Within ML-r2SCAN+rVV10, a-Sn5Ge34Si26Se35 (at.%) (remark: a learned potential made the glass) is found to have a formation energy of -0.08 eV/atom.